Zn3Ga28CrN32 [I-4] / ML-hybrid DFT (HSE06) / estimated bandgap energy: 2.21 eV
KBe2(BO3)F2 [R-3c] / ML-DFT (r2SCAN) / me*: 0.58 m_0
Sc6Fe2Bi (121) surface [Immm, no. 71] / ML-DFT (r2SCAN) / vacuum work function: 3.23 eV
RuSe2 [Pbca] / ML-DFT (r2SCAN) / estimated bandgap energy: 0.67 eV
Sr2MgTeO6 (311) surface [Fm-3m, no. 225] / an ML model of the study of adsorption in HSE06+D4 (starting from r²SCAN's structures) / adsorption energy of fluorine from HSE06 with the D4 dispersion correction: 0.03 eV
melt-quenched amorphous tellurium aluminum oxide (Al/(Te+Al) = 0.34) / ML-r²SCAN with HSE06's shift (remark: a learned potential made the glass; this method failed a lab check) / estimated band gap energy by the Tauc method: 3.79 eV
ordered AlAs0.5P0.5 (112) surface [P-4m2, no. 115] / ML-r²SCAN+rVV10 / IP: 5.79 eV
KHC4O4Cl2 [P21/c, no. 14], substitutional N on the O site (NO) / ML-r²SCAN with HSE06 band edges (remark: further charges may be stable) / acceptor ionization energy (0/−): 2.15 eV
Li6La3Ag4Ge3Rh3 [P-62m, no. 189] / ML-DFT (r2SCAN) / ρ(300 K): 64 micro-ohm cm
La3TeO6Cl3 [R3c] / ML-DFT (PBEsol) / modulus of elasticity in shear: 32.3 GPa
Li5V2N5 [C2/m, no. 12] / ML-DFT (r2SCAN) / enthalpy of formation: -0.95 eV atom⁻¹
Ca7SiTe8 [P1, no. 1] / ML-hybrid DFT (HSE06) / clamped-ion dielectric permittivity ε(∞): 6.55
Cs6AuCd [Amm2], (113) surface / ML-DFT (r2SCAN) / vacuum work function: 1.91 eV
LiTi2P3 [Immm, no. 71] / ML-r²SCAN, quasi-harmonic to first order / αV/3 at room temperature (r2SCAN): 14.9 10⁻⁶/K
CuMnBr3 (0001) surface [R-3, no. 148] / ML-r²SCAN+U+rVV10 / specific surface energy: 0.12 J/m²
fcc Ni (100)/orthorhombic TaVO5 (100) / ML-r²SCAN+rVV10 with HSE06 band edges (remark: this method failed a lab check) / n-type SBH: 0.08 eV
C4H32Pr2O20Se4Zn [P-1] / ML-r²SCAN+rVV10 / effective mass of holes: 13.8 m_0
Pt(111) on Ta2Si(112) (CuAl2 structure) / ML-r²SCAN+rVV10 (remark: this method failed a lab check) / reversible work per unit area to separate the interface into two free surfaces: 5.19 J/m²
melt-quenched amorphous Se-N (48 at.% N, balance Se, ρ = 2.305 g/cm³) / ML-DFT (r2SCAN) (remark: a learned potential made the glass) / static dielectric constant ε0: 9.6
Ba4Fe5Al3O16 [P1, no. 1] / ML-hybrid DFT (HSE06) / enthalpy of formation: -2.51 eV atom⁻¹
Ce2Pr2Te3P [I4/mmm, no. 139] / ML-r²SCAN+rVV10 / plasma frequency: 2.74 eV
Cu3Au [Pm-3m], Cu migration by the vacancy mechanism, path: the easiest / ML-r²SCAN on a learned potential's paths / migration barrier: 0.70 eV
Ga0.8125In0.1875As/Al0.375Ga0.625As0.6875Sb0.3125 heterostructure, strained to InP (001) / ML-HSE06 with spin–orbit coupling (remark: this method failed a lab check) / ΔEc (Al0.375Ga0.625As0.6875Sb0.3125 relative to In0.1875Ga0.8125As): 0.59 eV
fluorite-type HgF2 (110)/cubic RbCl (110) interface / ML-r²SCAN+rVV10 (remark: this method failed a lab check) / work per unit area to separate the interface into two free surfaces: 0.70 J/m²
YZn3Ga2 [Pm-3n] / ML-DFT (r2SCAN) / modulus of elasticity in shear: 36.5 GPa
melt-quenched amorphous LaSiON (22.3 at.% La, 19 at.% Si, 32.8 at.% O and 25.8 at.% N) / ML-DFT (r2SCAN) (remark: a learned potential made the glass) / static dielectric constant ε0: 19.2
Li3Ni3TaO7 [P2/c, no. 13] / ML-hybrid DFT (HSE06) / enthalpy of formation: -2.06 eV atom⁻¹
Ir (100)/ML WSSe (S side down) junction / ML-r²SCAN+rVV10 / work of separation without relaxation: 1.65 J/m²
Ru3W/a-HfO2 gate stack / ML-DFT (r2SCAN) (remark: a learned potential made the glass; this method failed a lab check) / effective work function: 4.26 eV
melt-quenched amorphous Se-Ga-Te-Ag (27 at.% Ga, 24 at.% Te and 12 at.% Ag, balance Se) / ML-r²SCAN with HSE06's shift (remark: a learned potential made the glass; this method failed a lab check) / estimated band gap energy by the Tauc method: 1.00 eV
Ag2ZnSiSe4 [I-4], Al on Si's site, in the growth that favours it most / ML-r²SCAN with HSE06 band edges (remark: further charges may be stable) / formation energy (EF = Eg/2): 0.11 eV
amorphous SiO2/HfO2 with an oxide layer of 75% Al and 25% Rb / ML-DFT (r2SCAN) (remark: a learned potential made the glass; this method failed a lab check; the HfO2 is largely crystalline) / threshold-voltage change (ΔVTH): -0.569 V